Estimates, from a fitted model

# ML-estimated Debye temperature [K]; ML-estimated enthalpy of formation ΔH_f [eV/atom]; ML-estimated shear modulus G [GPa]; ML-estimated atomic volume Ω [Å³]; ML-estimated Young's modulus [GPa]
C1 Cd1 Co3 | 415 0.08 86 11.3 222
AlNbIn5 | 238 -0.10 39.9 22 103
Ba2 Mg2 Mn1 O2 P2 | 313 -1.88 42.9 19.4 105
Mo1 Sc1 Si1 | 431 -0.69 81 16.8 212
Ba0.85Pt0.5Ir3.5As12 | 304 -0.55 69 19.1 172
S4 Tl1 Yb1 | 195 -0.96 18.4 24 47.6
LaAl0.26Ni4.74 | 371 -0.28 60 14.5 161
Cu3 La1 Mo4 O12 | 501 -1.98 78 11.3 201